Within ML-r2SCAN with HSE06 band edges, the interface between ScGa and H-terminated diamond(111) (remark: this method failed a lab check) is found to have an n-type Schottky barrier height of 4.31 eV.

AgInGeSe$_{4}$ in I-4, no. 82 was studied in ML-r2SCAN, where its effective mass of holes equals 0.92 m_e.

Within ML-r2SCAN, NaMg$_{2}$RhH$_{8}$ in P-3m1, no. 164 (temperature: 300) is found to have an isotropic average of the lattice thermal conductivity tensor at 300 K without isotopic disorder (phonon Boltzmann equation, r2SCAN meta-GGA) of 5.6 W/m·K.

Within ML-r2SCAN+U, CdNi(CO$_{3}$)$_{2}$ in R-3, no. 148 (300 K) is found to have a lattice thermal conductivity κ$_{l}$ in the absence of isotopic disorder of 6.5 W/m·K.

Within ML-HSE06 + SOC, InP/GaAs0.0625Sb0.9375 on InP(110) (remark: this method failed a lab check) is found to have a hole barrier from InP into GaAs$_{0.0625}$Sb$_{0.9375}$ of -1.26 eV.

The (31-2) surface of Ca2ZnO3 in C2/c was studied in ML-r2SCAN, where its surface energy per unit area equals 0.82 J/m².

Within ML-RPBE, the (10-11) surface plane of Mg$_{2}$Mn$_{4}$Fe$_{10}$AgIr in P6$_{3}$/mmc, no. 194 is found to have a DFT (RPBE) adsorption energy for O* of -1.19 eV.

Within ML-r2SCAN+U, Li$_{3}$MnCaO$_{6}$ in Pnc2, no. 30 is found to have an average electron effective mass of 3.2 m_e.

Y$_{6}$Ni$_{3}$Ir$_{2}$Se$_{10}$S$_{3}$ in C2/m, no. 12 was studied in ML-HSE06, where its estimated energy gap equals 1.09 eV.

Within ML-r2SCAN on a learned potential's paths, vacancy-mediated oxygen self-diffusion in Sr$_{9}$Ir$_{5}$O$_{24}$ in R-3c, no. 167 (ion charge: -2, path: the easiest) is found to have a barrier height for migration of 0.95 eV.

Ru$_{2}$MnGa in Fm-3m, no. 225 was studied in ML-PBEsol, where its modulus of rigidity equals 138 GPa.

Within an ML model of a dielectric-dependent hybrid + SOC, the β-Al$_{0.25}$In$_{0.25}$Ga$_{1.5}$O$_{3}$/β-Ga$_{1.5}$Al$_{0.5}$O$_{3}$ heterojunction on a (−201) β-In$_{0.25}$Ga$_{1.75}$O$_{3}$ substrate (remark: this method failed a lab check) is found to have an electron barrier from β-Al$_{0.25}$In$_{0.25}$Ga$_{1.5}$O$_{3}$ into β-Al$_{0.5}$Ga$_{1.5}$O$_{3}$ of 0.17 eV.

Within ML-r2SCAN+U, the (001) surface plane of Cs$_{6}$Sr$_{2}$ZrNi$_{3}$O$_{12}$ in P-1, no. 2 is found to have a surface energy per unit area of 0.25 J/m².

Within ML-HSE06, the (10-1) surface plane of Sr$_{3}$WN$_{4}$ in C2/c, no. 15 (from the bulk band edges) is found to have an ionisation energy of 3.08 eV.

Within ML-r2SCAN+rVV10 with HSE06 band edges, the CaF$_{2}$(110)–Pt$_{3}$Sn(111) interface is found to have an n-type Schottky barrier height of 4.92 eV.

CdTe(111)B (F-43m) on BaBr$_{2}$(001) (Pnma), lattice match 2 was studied in ML-r2SCAN+rVV10 (remark: this method failed a lab check), where its W$_{sep}$ equals 0.41 J/m².